Task: estimate the ML-r²SCAN+U shifted to the HSE06 gap result for Li2NiZrO4 (space group I-4m2).
Answer: n(0) 2.02

Q: What does ML-r²SCAN shifted to the HSE06 gap give for Fr3Cr9O2S13 (space group P-6)?
A: The n(0) is 2.60.

Q: What does ML-r²SCAN shifted to the HSE06 gap give for orthorhombic rubidium silver fluoride RbAg<sub>2</sub>F<sub>3</sub> (space group Cmc2<sub>1</sub>, No. 36)?
A: The n(0) is 1.68.

Task: estimate the ML-r²SCAN shifted to the HSE06 gap result for orthorhombic yttrium vanadium oxide YVO<sub>4</sub> (space group Aea2, No. 41).
Answer: n(0) 2.06

Task: estimate the ML-r²SCAN shifted to the HSE06 gap result for tetragonal Sr<sub>3</sub>Ag<sub>2</sub>Fe<sub>2</sub>O<sub>5</sub>S<sub>2</sub> (space group I4/mmm, No. 139).
Answer: n(0) 2.34

Q: What does ML-r²SCAN shifted to the HSE06 gap give for KTa2(V3O10)(VO4)2 (space group P-1)?
A: The n(0) is 2.07.

Q: What does ML-r²SCAN shifted to the HSE06 gap + spin-orbit coupling give for Bi2AlS4Cl (space group C2/m)?
A: The n(0) is 2.98.

Q: What does ML-r²SCAN shifted to the HSE06 gap give for orthorhombic yttrium titanium aluminum oxide Y<sub>2</sub>TiAl<sub>2</sub>O<sub>8</sub> (space group Imm2, No. 44)?
A: The n(0) is 1.93.